Estimated by a model fitted to DFT

We ran surrogate HSE06 on a vacancy of Hf next to a vacancy of Hf in monoclinic HfO2 and found that its pair binding energy (v_Hf(-2) + v_Hf(-1) → v_Hf–v_Hf(-3)) is 1.54 eV.
We ran ML-estimated r2SCAN on the +2 state of Ti on interstitial sites in SiC (F-43m) (3C) and found that its migration enthalpy is 2.47 eV.
When Cl substituting for O with C at an interstitial site as its nearest neighbour in α-Al2O3 is calculated with estimated HSE06 (remark: shallow levels aren't counted), the transition level above valence band (-1/-3) is 8.02 eV.
We ran ML-predicted HSE06 on C on the N sublattice in the first coordination shell of F at an interstitial site in wurtzite GaN (P63mc) and found that its binding energy of the pair in charge state -1 is 0.63 eV.
When Ga occupying one Si site adjacent to Se occupying one Si site in diamond cubic Si (Fd-3m) is calculated with surrogate HSE06, the binding energy with pair and constituents neutral is 1.89 eV.
When a single Cr interstitial in the first coordination shell of a single Y atom replacing Si in alpha-quartz SiO2 (P3221) is calculated with surrogate HSE06, the neutral binding energy is 4.58 eV.
When Li on In's site next to P on In's site in bixbyite In2O3 is calculated with surrogate HSE06, the binding energy (positive if they attract) (between neutral defects) is 4.81 eV.